## Co–W–B amorphous alloy (66 at.% Co, 7 at.% W and 27 at.% B)
ML-r2SCAN meta-GGA results
remark: a learned potential made the glass
density: 9.43 g/cm³